Machine-learning estimates for possibly hypothetical materials (not first-principles results).

With ML-hybrid DFT (HSE06), we obtain for C7H2BrI4NO (P-1) a predicted band gap of 3.1 eV.